At the ML-DFT (r2SCAN) level, NiAs$_{2}$ (nickel diarsenide) (Immm) shows a Q$_{LSP}$ (−ε′/ε″) at 633 nm of 0.03.